# Neural-network predictions for real and hypothetical materials

Compound	Symmetry	System	Theory	Result
orthorhombic C2FeLa	No. 38	(120) surface	ML-BEEF-vdW, on RPBE's structures	adsorption energy of CH3 by BEEF-vdW 0.05 eV
monoclinic O3SiV	No. 15	(110) surface	an ML model of the study of adsorption in HSE06 (starting from r2SCAN's structures)	adsorption energy of F by HSE06 -2.01 eV
orthorhombic Ni3P6Ru3Sn6Y5	No. 36	(100) surface	ML-RPBE	adsorption energy of H by RPBE -0.33 eV
hexagonal Rh3Si2Sm	No. 191	(20-21) surface	an ML model of the study of adsorption in HSE06+D4 (starting from r2SCAN's structures)	adsorption energy of S by HSE06+D4 -2.50 eV
rhombohedral Mg2O6RuZn	No. 146	(11-20) surface	an ML model of the study of adsorption in HSE06+D4 (starting from r2SCAN's structures)	adsorption energy of H by HSE06+D4 -1.95 eV
tetragonal B2CrMg2Re5	No. 127	(100) surface	ML-DFT-r2SCAN	adsorption energy of CO by r2SCAN -2.72 eV
trigonal C24Co8V24Y3Zr9	No. 162	(11-22) surface	ML-RPBE	adsorption energy of O by RPBE -2.17 eV
monoclinic BaGa4O7	No. 15	(110) surface	an ML model of the study of adsorption in HSE06 (starting from r2SCAN's structures)	adsorption energy of F by HSE06 0.90 eV
tetragonal Co3PtRu2TaTh2	No. 123	(001) surface	ML-RPBE	adsorption energy of OH by RPBE -1.18 eV
tetragonal Ag2SiTe4Zn	No. 82	(211) surface	an ML model of the study of adsorption in HSE06+D4 (starting from r2SCAN's structures)	adsorption energy of CO by HSE06+D4 -0.55 eV
MnSc2O4	Imma	(110) surface	an ML model of the study of adsorption in HSE06+D4 (starting from r2SCAN's structures)	adsorption energy of C by HSE06+D4 4.41 eV
cubic Cu3HgTe4	No. 215	(100) surface	ML-RPBE	adsorption energy of OH by RPBE 0.83 eV
orthorhombic GaGe3Sr4	No. 25	(121) surface	an ML model of the study of adsorption in HSE06+D4 (starting from r2SCAN's structures)	adsorption energy of H by HSE06+D4 -0.65 eV
cubic Hf3N4V	No. 221	(100) surface	ML-RPBE	adsorption energy of O by RPBE -1.24 eV
YPd6Ge4	P-6m2	(11-20) surface	an ML model of the study of adsorption in HSE06+D4 (starting from r2SCAN's structures)	adsorption energy of H by HSE06+D4 -0.60 eV
orthorhombic C2MgSc4	No. 63	(130) surface	ML-DFT-r2SCAN	adsorption energy of H by r2SCAN -1.30 eV